Predictions of a model fitted to DFT (not simulated directly):

[ML-r2SCAN meta-GGA] Zr6Rh5Pd(121) (space group Immm, No. 71): work function = 3.82 eV
[ML-r2SCAN meta-GGA] LiCu4O5 (space group I4/m), (100) surface: work function = 5.67 eV
[ML-r2SCAN meta-GGA] rocksalt bismuth monoselenide(331): work function = 4.29 eV
[ML-r2SCAN meta-GGA] InZrN2 (space group Pnma), (011) surface: work function = 3.73 eV
[ML-r2SCAN meta-GGA] ZrIrAs(20-23) (space group P6_3mc, No. 186): work function = 4.00 eV
[ML-r2SCAN meta-GGA] CoCuAg2 (space group Imma), (001) surface: work function = 4.30 eV
[ML-DFT-LDA] YGe2(010) (space group Cmcm, No. 63): work function = 4.86 eV
[ML-r2SCAN meta-GGA] HfAuGa(10-10) (space group P-6m2, No. 187): work function = 4.84 eV
[ML-r2SCAN meta-GGA] PrAg2Ga4(100) (space group Pnma, No. 62): work function = 3.85 eV
[ML-r²SCAN+rVV10] PtIr4Ga3(114) (space group I4/mmm, No. 139): work function = 5.20 eV
[ML-r2SCAN meta-GGA] BaCu2Ge2(112) (space group I4/mmm, No. 139): work function = 3.45 eV
[ML-r2SCAN meta-GGA] Zr3Co4P4(011) (space group Immm, No. 71): work function = 3.68 eV
[ML-r2SCAN meta-GGA] Zr2TiZnSi2 (space group P-4m2), (112) surface: work function = 4.13 eV
[ML-r2SCAN meta-GGA] Ho2Nb3Fe10 (space group I4mm), (110) surface: work function = 3.81 eV
[ML-DFT (PBEsol)] cesium (Cs) (space group I4_1/amd, No. 141), (101) facet: work function = 2.01 eV
[ML-r2SCAN meta-GGA] Nb3Rh(011) (space group Immm, No. 71): work function = 3.79 eV
[ML-r2SCAN meta-GGA] W2NiGa3(11-20) (space group P-3m1, No. 164): work function = 4.70 eV
[ML-r2SCAN meta-GGA] Ti4NiN2(001) (space group C2/m, No. 12): work function = 3.71 eV
[ML-DFT (PBEsol)] K2Ti2Si2O (space group I4/mmm), (101) surface: work function = 2.73 eV
[ML-r2SCAN meta-GGA] K2CoCu6Sb6(001) (space group C2/m, No. 12): work function = 2.33 eV
[ML-r2SCAN meta-GGA] Hf3Nb2Si3 (space group P63/mcm), (10-11) surface: work function = 3.63 eV
[ML-DFT (PBEsol)] NbRhTe2(001) (space group P2_1/c, No. 14): work function = 4.58 eV
[ML-r2SCAN meta-GGA] Ti3WMo2Si4(010) (space group Amm2, No. 38): work function = 4.46 eV
[ML-r2SCAN meta-GGA] HfN2Ge2(112) (space group I4/mmm, No. 139): work function = 4.28 eV